Every entry in this file is a machine-learned estimate of what the listed functional would return, not a calculated or measured result. Some random noise has been added.

With exchange and correlation described by ML-estimated r2SCAN, the segregation energy per atom (most stable interface position minus a position inside the semiconductor) for the Hf_i defect at the interface that Si(111) forms with Ta2B (remark: an idealized interface) is about -2.6 eV.
ML-estimated r2SCAN+rVV10 predicts the separation energy per unit area (after relaxation, impurity kept on the side that minimizes the energy) for the Al(111)/β-silicon nitride-type Si3N4(10-10) interface after the addition of 10.2 atoms/nm² of F (remark: this method failed its lab check) to be about 2.7 J/m².
If ML-estimated r2SCAN is used for a single C atom replacing Si at the junction of CoSi2 and Si(110) (remark: an idealized interface), the resulting segregation energy (minimum dopant energy over interface sites minus its energy within the semiconductor) is about 0.0 eV.
For FeB-type HfSi(210) coated with Nb(110), with 10.4 atoms of O per square nanometre at the boundary (remark: this method has passed no lab check, and failed one on pairs that react), the relaxed interfacial work of separation at the ML-estimated r2SCAN+rVV10 level of theory is 1.9 J/m².
This section concerns a complex of the Li_i defect and substitutional Na on the Ga site at nearest-neighbour separation in GaSb (F-43m), whose pairing energy (isolated neutral defects minus neutral pair, positive if bound) in ML-estimated HSE06 is 1.9 eV.
Evaluating the work of separation (relaxed separated slabs minus the joined interface, per unit area, with the impurity on its preferred side) for tugarinovite-type WO2(111) coated with Pb(001), with Mg at a coverage of 0.89 ML at the boundary (remark: this method has passed no lab check, and failed one on pairs that react) with ML-estimated r2SCAN+rVV10 gives about 1.3 J/m².
With exchange and correlation described by ML-estimated r2SCAN, the best-site segregation energy for an interface between NiSi2 and Si(110) containing Pt at an interstitial site (remark: an idealized interface) is -1.3 eV.
Method: ML-estimated HSE06; property: neutral complex binding energy; structure: a complex of a single C atom replacing Ge and the Al_i defect at nearest-neighbour separation in SiGe, ordered as zinc blende (the real alloy is random); value: 1.4 eV.
[ML-estimated HSE06] The pair binding strength (energy by which the neutral pair lies below its separate neutral constituents) for Hf substituting for Cu directly beside one Ta atom in place of a host Cu atom in cuprite Cu2O is 2.1 eV.
For an extra Nb atom between lattice sites held at a single Bi3V defect in germanium (remark: all defects neutral), the interstitial trapping energy at the ML-estimated HSE06 level of theory is 1.4 eV.
Method: ML-estimated HSE06; property: association energy (energy released on pairing, with all species neutral); structure: Y at a site normally held by Si adjacent to Zr occupying one Si site in SiGe; value: 1.6 eV.
We consider Pt(111) bonded to β-gallia-type Ga2O3(100) with N at 5.7 atoms per nm² in between (remark: not checked against measurements), for which the ML-estimated r2SCAN impurity-modified work of separation is 0.02 J/m².
Applied to the defect formed when the S monovacancy captures one Au atom adsorbed on the sheet in monolayer MoS2 (remark: all defects neutral), ML-estimated HSE06 gives the defect-defect binding energy as 3.0 eV.
In the ML-estimated r2SCAN description of the Cd(0001)/V-ended VB2(0001) (aluminium diboride structure) interface with 7.4 atoms of O per square nanometre (remark: not checked against measurements), the relaxed film-substrate work of separation is 0.80 J/m2.
For a vacant Ca site in the first coordination shell of a single Al interstitial in fluorite CaF2, ML-estimated HSE06 gives the neutral complex binding energy as about 11.9 eV.
If you need the relaxed interfacial work of separation for Ni(001) in contact with corundum-type Al2O3(11-20) across an interface containing 12.6 Al atoms per square nanometre (remark: not checked against measurements), ML-estimated r2SCAN gives 1.60 J/m².
Here the total binding energy (fully separated minus clustered, neutral charge states throughout) for the vacancy-centred ZnAl2V cluster in germanium is given by ML-estimated HSE06 as 1.97 eV.
